Machine-learning estimates, not calculations

GeO2 in P42/mnm, germanium-vacancy-assisted migration of germanium-site tungsten, rutile, q=-2 / ML-estimated HSE / migration barrier: 3.44 eV
BAs in F-43m, Ta_i migration, zinc-blende, q=+1 / ML-r²SCAN / migration barrier: 2.52 eV
SnO2 in P42/mnm, Co migration by the interstitial mechanism, rutile, charge +1 / estimated HSE / migration barrier: 0.53 eV
Al2O3 in R-3c, Sb migration by the interstitial mechanism, corundum, charge +3 / estimated r²SCAN / migration barrier: 2.99 eV